Estimated by a model fitted to DFT

| crystal | method | remark | work of separation W_sep [J m-2] |
|---|---|---|---|
| bcc Cr(110) on cubic YB6(110) | estimated r2SCAN+rVV10 | - | 3.64 |
| Pd(001)/NbB(010) | estimated r2SCAN+rVV10 | this method has passed no lab check, and failed one on pairs that react | 4.85 |
| rutile RuO2(100) on TaN(10-11) (P-62m) | estimated r2SCAN+rVV10 | - | 3.78 |
| Pm-3m LaB6(111) on R-3m YOF(0001) | estimated r2SCAN+rVV10 | this method failed a lab check: work of separation | 0.51 |
| P-3m1 Li2CeP2(0001) on I4/mcm KInTe2(100) | estimated r2SCAN+rVV10 | - | 0.3 |
| WC-type MoP(10-10) on cubic Rb2O(110) | estimated r2SCAN+rVV10 | this method failed a lab check: work of separation | 1.38 |
| hexagonal YCu5(0001) on cubic MgS(100) | estimated r2SCAN+rVV10 | this method failed a lab check: work of separation | 1.05 |
| Ir(111) on MgB2(10−11) (aluminium diboride structure) | estimated r2SCAN+rVV10 | this method has passed no lab check, and failed one on pairs that react | 3.91 |
| R-3m Ge4As2Te7(0001) on P-62m CaAgP(10-10) | estimated r2SCAN+rVV10 | - | 0.89 |
| Fm-3m Ir(100) on Pm-3m Ni3Si(111) | estimated r2SCAN+rVV10 | - | 5.02 |
| P63/mcm Hf5Si3(10-11) on Fm-3m YH2(111) | estimated r2SCAN+rVV10 | - | 1.93 |
| TaN(10-11) (P-62m) on C15 YRh2(110) | estimated r2SCAN+rVV10 | - | 3.24 |